Machine-learning estimates, not calculations

β-Ga2O3 in C2/m, no. 12, Ba_{Ga}-Fe_{Ga}; ML-predicted HSE; association energy (energy cost of separating the pair) for EF at the CBM: -0.28 eV